amorphous La53Al40Ta7 oxide / ML-r2SCAN+rVV10 (remark: a learned potential made the glass) / Young's modulus of elasticity: 92 GPa
La-Sr-Al compound LaSrAl$_{4}$ (space group F$\bar{4}$3m) / ML-DFT-r2SCAN / B$_{0}$: 61 GPa
SrSn$_{0.75}$Ti$_{0.25}$O$_{3}$/CaZrO$_{3}$ (substrate: BaZrO$_{3}$(001)) / an ML model of a dielectric-dependent hybrid + SOC (remark: this method failed a lab check) / valence-band edge of SrSn$_{0.75}$Ti$_{0.25}$O$_{3}$ above that of CaZrO$_{3}$: 0.1 eV
Ti2V3Sn2Rh2Au (space group P-3m1) / ML-DFT-r2SCAN / formation enthalpy: -0.5 eV/atom
strontium palladium germanide Sr$_{3}$Pd$_{4}$Ge$_{4}$ (space group Immm) / ML-DFT-r2SCAN / free-carrier plasma frequency: 3.9 eV
Zr-Sc-Fe-Mo compound ZrScFe$_{2}$Mo$_{2}$ (space group Pnma), neutral V$_{\mathrm{Mo}}$, Mo-rich / ML-DFT-r2SCAN / defect formation enthalpy ΔH$_{f}$: 2.5 eV
melt-quenched amorphous Ta–Si–Ti–Y–O (12.8 at.% Ta, 9.6 at.% Si, 5.1 at.% Ti, 4.5 at.% Y and 68.1 at.% O) / ML-DFT-r2SCAN (remark: a learned potential made the glass) / energy of formation per atom: -3.0 eV/atom
gadolinium aluminum oxide Gd$_{2}$Al$_{4}$O$_{9}$ (space group Pc) / ML-DD-r2SCANH with spin-orbit coupling / estimated energy band gap: 7.6 eV
Pm-3m RuAl(100) on P-4m2 InGaAs2(112) [zincblende (110)] / ML-r2SCAN+rVV10 with HSE06 band edges (remark: this method failed a lab check) / n-type barrier height: 0.1 eV
melt-quenched amorphous Zn–Si–O–N (20.4 at.% Zn, 20.4 at.% Si, 55 at.% O and 4.1 at.% N) / ML-DFT-r2SCAN (remark: a learned potential made the glass) / static relative permittivity: 8
In$_{0.5}$Al$_{0.5}$As/In$_{0.625}$Ga$_{0.375}$As$_{0.4375}$P$_{0.5625}$ (substrate: InP(110)) / ML-HSE06 + SOC (remark: this method failed a lab check) / valence-band edge of In$_{0.5}$Al$_{0.5}$As above that of In$_{0.625}$Ga$_{0.375}$As$_{0.4375}$P$_{0.5625}$: -0.1 eV
Th2AuIn3 (space group Fmmm), neutral In vacancy, In-rich / ML-DFT-r2SCAN / defect formation enthalpy ΔH$_{f}$: 1.5 eV
tetragonal Y$_{2}$Ge$_{2}$O$_{7}$ (001)/cubic GaP (110) interface / ML-r2SCAN+rVV10 with HSE06 band edges / valence-band edge of Y$_{2}$Ge$_{2}$O$_{7}$ above that of GaP: -3.2 eV
Al$_{4}$(P$_{2}$S$_{6}$)$_{3}$ (space group C2) / ML-DFT-r2SCAN / formation enthalpy: -0.6 eV/atom
melt-quenched amorphous Nb–Ta–O (19.1 at.% Nb, 9.4 at.% Ta and 71.4 at.% O) / ML-DFT-r2SCAN (remark: a learned potential made the glass) / static relative permittivity: 22
FrBSe$_{2}$ (space group Fddd) / ML-r2SCAN+rVV10 (remark: without LO-TO splitting) / highest-frequency Γ mode without LO–TO splitting: 768 cm^-1